Machine-learning estimates, not calculations

ML-estimated r2SCAN run on yttrium aluminum oxide Y3Al5O12 (Ia-3d), migration of the B interstitial, garnet, q=-1 finished: migration barrier = 1.2 eV
surrogate r2SCAN run on Ti (P63/mmc), diffusion of Ti-site S via Ti vacancies, hcp finished: migration barrier = 1.19 eV
ML-predicted r2SCAN run on yttrium oxide Y2O3 (Ia-3), diffusion of Y-site W via Y vacancies, bixbyite, q=0 finished: migration barrier = 3.31 eV
surrogate r2SCAN run on SiGe (F-43m), migration of the vanadium interstitial, ordered zinc-blende, q=+3 finished: migration barrier = 1.3 eV
ML-estimated r2SCAN run on lithium tantalum oxide LiTaO3 (R3c), migration of the La interstitial, rhombohedral, q=+3 finished: migration barrier = 2.78 eV
ML-predicted r2SCAN run on zinc selenide ZnSe, migration of the Mo interstitial, q=+2 finished: migration barrier = 0.96 eV
ML-estimated r2SCAN run on zinc telluride ZnTe, migration of the Zr interstitial, q=+1 finished: migration barrier = 1.56 eV
ML-predicted r2SCAN run on indium oxide In2O3 (Ia-3), diffusion of O-site Te via O vacancies, bixbyite, q=0 finished: migration barrier = 3.14 eV
estimated r2SCAN run on SrTiO3 (I4/mcm), W migration by the interstitial mechanism, tetragonal, charge +4 finished: migration barrier = 2.76 eV
estimated r2SCAN run on zinc sulfide ZnS (F-43m), migration of the Ge interstitial, zinc-blende, q=+2 finished: migration barrier = 0.96 eV
ML-estimated r2SCAN run on GaN (P63mc), P migration by the interstitial mechanism, wurtzite, charge +5 finished: migration barrier = 2.42 eV
estimated r2SCAN run on magnesium oxide MgO, migration of the Ba interstitial, q=+2 finished: migration barrier = 2.43 eV
ML-predicted r2SCAN run on hafnium zirconium oxide HfZrO4 (Pc), migration of the Sc interstitial, ordered ferroelectric, q=+3 finished: migration barrier = 2.44 eV
ML-predicted r2SCAN run on Si2N2O (Cmc21), Ti migration by the interstitial mechanism, orthorhombic, charge +3 finished: migration barrier = 0.96 eV
ML-estimated r2SCAN run on titanium oxide TiO2 (P42/mnm), migration of the Sn interstitial, rutile, q=0 finished: migration barrier = 1.26 eV
surrogate HSE06 run on aluminum arsenide AlAs, migration of the Br interstitial, q=-1 finished: migration barrier = 1.04 eV